# Output of a DFT surrogate for possibly hypothetical materials (not first-principles results)

Within ML-r2SCAN+rVV10, a film of ZrN(100) [Fm-3m] on Ag2GeS3(100) [Cmc2_1] (remark: this method failed a lab check) is found to have a work of separation of 1.35 J/m².

Within ML-r2SCAN+rVV10, a-Se58S30Si12 (remark: a learned potential made the glass) is found to have a formation energy of -0.11 eV/atom.

TiW2Sc9 in R3m was studied in ML-DFT-r2SCAN, where its shear modulus equals 34.6 GPa.

a-Si0.95Al0.05O1.07N0.6 was studied in ML-r2SCAN with HSE06's shift (remark: a learned potential made the glass; this method failed a lab check), where its estimated Tauc gap equals 5.43 eV.

Yb2AlB2 in P4/mbm was studied in ML-DFT-r2SCAN, where its estimated band gap equals 0.00 eV.

Within ML-DFT-r2SCAN, Mg2RhGeSi in C2/m is found to have a shear modulus of 44.4 GPa.

Mg3Ga9Pb2N9O5 in P3 was studied in ML-DFT-r2SCAN, where its electronic permittivity by r2SCAN equals 5.31.

a-Si0.68Y0.32O1.2N0.42 was studied in an ML model of a learned potential, where its density equals 3.50 g/cm³.

ML MoSi2N4 contacted by TiN(100) was studied in ML-r2SCAN+rVV10, where its unrelaxed work of separation equals 0.53 J/m².

the RuAl2(101) [Fddd]/SiO2(101) [P4_12_12] heterojunction was studied in ML-r2SCAN+rVV10 with HSE06 band edges, where its valence offset (film less substrate) equals 4.92 eV.

Within ML-DFT-r2SCAN, SrAgIn6 in P4/mmm is found to have an estimated band gap of 0.00 eV.

Co5PtSe4S4 in C222 was studied in ML-DFT-HSE06, where its estimated band gap equals 0.00 eV.

Al15Co2Pd3 in P6_3/mmc was studied in ML-r2SCAN, quasi-harmonic to first order, where its mean linear thermal expansion at 300 K by r2SCAN equals 11.1 10⁻⁶/K.

Within ML-r2SCAN+rVV10, a film of La3TaO7(110) [Cmcm] on BaBiO3(001) [C2/m] (remark: this method failed a lab check) is found to have a work of separation of 1.57 J/m².

Within ML-r2SCAN+rVV10, the Cu3Sb2Au3Se8 (110) surface in C2/m is found to have a work function of 5.33 eV.

Within ML-DFT-HSE06, the (10-1) surface of C6H12N2O6P2Cd2 in P21/c (from the bulk band edges) is found to have an ionization potential of 7.01 eV.